| crystal | space group | theory | bare Drude plasma energy [eV] |
|---|---|---|---|
| Y2Ni4SiP3 | P4mm, #99 | ML-r2SCAN | 4.3 |